Estimated by a model fitted to DFT

Hf0.5Zr0.5O2 in hafnia's polar orthorhombic form, with Hf and Zr in alternate (001) planes, substitutional arsenic on the oxygen sublattice next to tungsten at a hafnium site by ML-HSE06 → Fermi-level-dependent binding energy at the conduction band's bottom 0.26 eV
wurtzite GaN, fluorine substituting for nitrogen paired with interstitial gallium by ML-estimated HSE06 → fixed-charge binding energy (q = +5) -2.47 eV